According to ML-r2SCAN+rVV10 with HSE06 band edges, a film of InTe(111) on Bi<sub>2</sub>Se<sub>3</sub>O<sub>10</sub>(110), lattice match 2 (remark: this method failed a lab check) has an electron barrier of 0.99 eV.